Surrogate-model predictions

YP(100)/ZrTe₂(0001) by ML-predicted r2SCAN+rVV10 → work of interfacial separation 0.51 J/m²
Sr₃GeO(100)/ScF₃(110) by ML-predicted r2SCAN+rVV10 → work of interfacial separation 0.76 J/m²
Zr₃Te(100)/LiPd(10-10) by ML-predicted r2SCAN+rVV10 → work of interfacial separation 3.18 J/m²
ScPt(110)/Co₃O₄(110) by ML-predicted r2SCAN+rVV10 (remark: this method failed a lab check: work of separation) → work of interfacial separation 4.36 J/m²